At the ML-HSE level, the Oᵢ defect in trigonal H₃BO₃ (boron trihydroxide) (P3₂, no. 145) (remark: further charges may be stable) shows a (+1/0) level relative to the valence band maximum of 1.64 eV.